## KTiHF6 (space group P1), F and H on each other's sites, charge: 0
ML-r²SCAN results
energy required to interchange two atoms on nearby lattice sites: 1.89 eV

## cubic BaMo$_{2}$O$_{4}$ (space group Fd$\bar{3}$m), interchange of one Ba atom and one Mo atom, charge: 0
ML-r²SCAN results
energy required to interchange two atoms on nearby lattice sites: 3.45 eV

## monoclinic MgH$_{4}$C$_{4}$O$_{6}$ (space group C2/c), interchange of one Mg atom and one C atom, charge: 0
ML-r²SCAN results
energy required to interchange two atoms on nearby lattice sites: 3.35 eV

## CsYCoSe3 (space group Cmcm), Co and Cs on each other's sites, charge: 0
ML-r²SCAN+rVV10 results
energy required to interchange two atoms on nearby lattice sites: 3.46 eV

## MgV2O6 (space group P-1), Mg and V on each other's sites, charge: 0
ML-r²SCAN+U results
energy required to interchange two atoms on nearby lattice sites: 2.07 eV

## monoclinic MgZrCuNi$_{2}$Rh$_{2}$ (space group Pm), interchange of one Mg atom and one Ni atom, charge: 0
ML-r²SCAN results
energy required to interchange two atoms on nearby lattice sites: 0.31 eV

## tetragonal SrCoSi (space group P4/nmm), interchange of one Co atom and one Si atom, charge: 0
ML-r²SCAN+rVV10 results
energy required to interchange two atoms on nearby lattice sites: 3.37 eV

## orthorhombic LiAgIn$_{2}$Te$_{4}$ (space group P222$_{1}$), interchange of one In atom and one Li atom, charge: 0
ML-r²SCAN+rVV10 results
energy required to interchange two atoms on nearby lattice sites: 0.49 eV

## cubic ScY$_{2}$ (space group Fd$\bar{3}$m), interchange of one Y atom and one Sc atom, charge: 0
ML-r²SCAN results
energy required to interchange two atoms on nearby lattice sites: 0.29 eV

## Sc3FeC4 (space group Immm), Fe and Sc on each other's sites, charge: 0
ML-r²SCAN results
energy required to interchange two atoms on nearby lattice sites: 3.14 eV

## cubic ordered Ba$_{0.5}$Sr$_{0.5}$In$_{0.5}$Ga$_{0.5}$ (space group F$\bar{4}$3m), interchange of one Sr atom and one Ga atom, charge: 0
ML-r²SCAN results
energy required to interchange two atoms on nearby lattice sites: 1.39 eV

## cubic beryllium sulfide (BeS) (space group F$\bar{4}$3m), interchange of one S atom and one Be atom, charge: 0
ML-r²SCAN results
energy required to interchange two atoms on nearby lattice sites: 9.23 eV

## Cu2Zn3 (space group P-3m1), Zn and Cu on each other's sites, charge: 0
ML-r²SCAN results
energy required to interchange two atoms on nearby lattice sites: 0.20 eV

## Fe3GeC (space group Cmcm), Ge and C on each other's sites, charge: 0
ML-r²SCAN results
energy required to interchange two atoms on nearby lattice sites: 2.73 eV

## trigonal FeCuMo$_{2}$OsO$_{8}$ (space group P3), interchange of one Mo atom and one Cu atom, charge: 0
ML-r²SCAN+U results
energy required to interchange two atoms on nearby lattice sites: 1.48 eV

## orthorhombic Ca$_{2}$ScO$_{2}$(TaO$_{4}$) (space group Cmc2$_{1}$), interchange of one Sc atom and one Ca atom, charge: 0
ML-r²SCAN results
energy required to interchange two atoms on nearby lattice sites: 0.87 eV

## tetragonal Ce$_{4}$IrP (space group P4/mcc), interchange of one Ir atom and one Ce atom, charge: 0
ML-r²SCAN results
energy required to interchange two atoms on nearby lattice sites: 2.83 eV

## cubic Zn$_{3}$Pt (space group Pm$\bar{3}$m), interchange of one Zn atom and one Pt atom, charge: 0
ML-r²SCAN results
energy required to interchange two atoms on nearby lattice sites: 0.69 eV

## monoclinic La$_{3}$Ga$_{4}$In$_{7}$ (space group C2/m), interchange of one In atom and one Ga atom, charge: 0
ML-r²SCAN results
energy required to interchange two atoms on nearby lattice sites: 0.08 eV

## orthorhombic Sr$_{2}$NiGe$_{3}$ (space group Fmmm), interchange of one Ge atom and one Sr atom, charge: 0
ML-r²SCAN results
energy required to interchange two atoms on nearby lattice sites: 4.47 eV

## cubic As$_{16}$S$_{7}$ (space group I$\bar{4}$3m), interchange of one As atom and one S atom, charge: 0
ML-r²SCAN results
energy required to interchange two atoms on nearby lattice sites: 1.34 eV

## monoclinic ordered Mn$_{2}$Si$_{1.5}$Ge$_{0.5}$Pt (space group Pm), interchange of one Mn atom and one Si atom, charge: 0
ML-r²SCAN results
energy required to interchange two atoms on nearby lattice sites: 1.24 eV

## tetragonal TiSnO$_{4}$ (space group I4$_{1}$md), interchange of one Sn atom and one Ti atom, charge: 0
ML-r²SCAN results
energy required to interchange two atoms on nearby lattice sites: -0.21 eV

## monoclinic In$_{2}$Po$_{3}$ (space group C2/m), interchange of one In atom and one Po atom, charge: 0
ML-r²SCAN+rVV10 results
energy required to interchange two atoms on nearby lattice sites: 1.62 eV

## cubic Pb$_{3}$SnNi$_{4}$ (space group Pm$\bar{3}$m), interchange of one Pb atom and one Sn atom, charge: 0
ML-r²SCAN+rVV10 results
energy required to interchange two atoms on nearby lattice sites: 0.06 eV

## monoclinic SrNiNb$_{2}$O$_{7}$ (space group P2$_{1}$/c), interchange of one Ni atom and one Sr atom, charge: 0
ML-r²SCAN+U results
energy required to interchange two atoms on nearby lattice sites: 2.51 eV

## scheelite-type thorium germanate, interchange of one Ge atom and one O atom, charge: 0
ML-r²SCAN results
energy required to interchange two atoms on nearby lattice sites: 9.52 eV

## Nb3S4 (space group P63/m), Nb and S on each other's sites, charge: 0
ML-r²SCAN+rVV10 results
energy required to interchange two atoms on nearby lattice sites: 7.80 eV

## cubic N$_{4}$Sb$_{3}$As (space group P$\bar{4}$3m), interchange of one As atom and one Sb atom, charge: 0
ML-r²SCAN+rVV10 results
energy required to interchange two atoms on nearby lattice sites: -0.33 eV

## trigonal Ca$_{2}$Hg$_{11}$Pb$_{5}$ (space group P3m1), interchange of one Hg atom and one Ca atom, charge: 0
ML-r²SCAN results
energy required to interchange two atoms on nearby lattice sites: 0.47 eV

## monoclinic Hf$_{3}$TeO$_{8}$ (space group P2$_{1}$/c), interchange of one Te atom and one Hf atom, charge: 0
ML-r²SCAN results
energy required to interchange two atoms on nearby lattice sites: 1.92 eV

## tetragonal Ba$_{3}$Ir$_{2}$Zn$_{7}$ (space group I4/mmm), interchange of one Ba atom and one Ir atom, charge: 0
ML-r²SCAN results
energy required to interchange two atoms on nearby lattice sites: 3.94 eV